In place of calculations or measurements, all entries below give a machine-learned model's estimate of what the named method would yield. Some random noise has been added.

Turning to Sn on the W sublattice with the F adatom as its nearest neighbour in WS2 monolayer, the estimated HSE06 association energy (energy released on pairing, with all species neutral) amounts to 0.95 eV.
Our estimated r2SCAN estimate of the relaxed adhesion energy (work per area to split the interface, minimized over which surface keeps the impurity) for NiAl(110) on rock salt-type ZrC(001) with 8.3e14 Cl atoms per square centimetre trapped beneath the film (remark: not checked against measurements) is 0.6 J m⁻².
The estimated HSE06 data give the binding energy of the complex for neutral pair from neutral constituents (energy cost of separating the pair) for Ba substituting for Ga neighboring a F interstitial defect in zinc-blende GaAs (F4̄3m, cubic) as 1.6 eV.
If you need the work of adhesion (energy per area to part the interface into relaxed surfaces, leaving the impurity where the energy is lower) for La(111)/anti-rutile-type Ti2N(101) with H at 13.2 atoms per nm² between film and substrate (remark: this method has passed no lab check, and failed one on pairs that react), estimated r2SCAN+rVV10 gives 2.2 J m⁻².
Note that the estimated r2SCAN segregation energy (final minus initial energy as the dopant leaves the semiconductor interior for the best interface site) for a single Hf interstitial at the boundary between Si(110) and a film of EuSi2 (ThSi2 type) (remark: an idealized interface) is about -3.1 eV.
The estimated r2SCAN prediction for the dopant segregation energy (best interface site relative to the semiconductor interior, negative if the interface is preferred) of C at an interstitial site where V meets Si(110) (remark: an idealized interface) is about -1.88 eV.
Entry for an extra Au atom between lattice sites at an interface site in the LaSi/SiGe(100) stack (remark: an idealized interface): estimated r2SCAN segregation energy (dopant energy at the best interface site minus that inside the semiconductor) = -2.6 eV.
The entry for one F atom in an interstitial position at the Si(110) face beneath a layer of VGe2 (remark: an idealized interface) records the estimated r2SCAN best-site segregation energy (interface minus semiconductor interior) as -1.3 eV.
For the C_i defect at the Si(110) face beneath a layer of Ta (remark: an idealized interface), estimated r2SCAN gives the bulk-to-interface segregation energy as -2.6 eV.
With estimated HSE06, the binding energy (positive if they attract) (between neutral defects) for a Ta-for-Si substitution neighboring Sc in an interstitial position in zinc blende SiGe (alloy with ordered site occupancy) is 2.47 eV.
If you need the energy of segregation (dopant at the optimal interface site minus dopant in the semiconductor) for Ga on SiGe(100) with Cr at an interstitial site at the interface (remark: an idealized interface), estimated r2SCAN gives -1.8 eV.
For interstitial Na where Er meets SiGe(100) (remark: an idealized interface), estimated r2SCAN gives the best-site segregation energy (interface minus semiconductor interior) as about -1.7 eV.
Entry for the sulfur–nitrogen complex (Sᵢ–Nᵢ) in theta-alumina: estimated HSE06 E_b (neutral pair from neutral constituents, isolated defects minus complex) = about 2.6 eV.
